A Sm dopant on a Hf site (Sm_{Hf}) in tetragonal Hf3SiO8 (I-42m) was studied in ML-HSE06 hybrid DFT (remark: further charges may be stable; 4f levels left out), where its donor level (1+/0) above E_v equals 0.53 eV.
Within ML-DD-RSH-CAM, a Ta dopant on a Hf site (Ta_{Hf}) in triclinic Na2HfSi2O7 (P-1) (remark: further charges may be stable) is found to have a donor level (1+/0) above E_v of 6.25 eV.
Within ML-HSE06 hybrid DFT, Li on Ca's site in CaWO4 (I41/a) (remark: further charges may be stable) is found to have a donor level (1+/0) above E_v of 0.54 eV.
Ca on La's site in La2Ti2SiO9 (C2/m) was studied in ML-DD-RSH-CAM (remark: further charges may be stable), where its donor level (1+/0) above E_v equals 1.15 eV.
An O dopant on a Cl site (O_{Cl}) in orthorhombic RbCdCl3 (Pnma) was studied in ML-r²SCAN+rVV10 with HSE06 band edges (remark: further charges may be stable), where its donor level (1+/0) above E_v equals 1.37 eV.
An Al dopant on a Zn site (Al_{Zn}) in hexagonal ZnO (P6_3mc) was studied in ML-HSE06 hybrid DFT (remark: further charges may be stable), where its donor level (1+/0) above E_v equals 2.47 eV.
The Ga self-interstitial (Ga_{i}) in cubic BiGa7As8 (F-43m) was studied in ML-HSE06 hybrid DFT (remark: further charges may be stable), where its donor level (1+/0) above E_v equals 0.62 eV.
Within ML-HSE06 hybrid DFT, a vacancy on the In sublattice (V_{In}) in monoclinic HInW2O8 (P2/c) (remark: further charges may be stable) is found to have a donor level (1+/0) above E_v of 1.43 eV.
Interstitial Sc in BeLiScS3 (P212121) was studied in ML-r²SCAN with HSE06 band edges (remark: further charges may be stable), where its donor level (1+/0) above E_v equals 2.75 eV.
A Gd dopant on a Hg site (Gd_{Hg}) in trigonal ordered Hg0.5Cd0.5Te (P3m1) was studied in ML-r²SCAN+rVV10 with HSE06 band edges (remark: further charges may be stable; 4f levels left out), where its donor level (1+/0) above E_v equals 0.59 eV.
Within ML-HSE06 hybrid DFT, an interstitial H atom (H_{i}) in rhombohedral LiAsF6 (R-3) (remark: further charges may be stable) is found to have a donor level (1+/0) above E_v of 5.79 eV.
F on O's site in LaVO4 (I41/amd) was studied in ML-HSE06 hybrid DFT (remark: further charges may be stable), where its donor level (1+/0) above E_v equals 3.16 eV.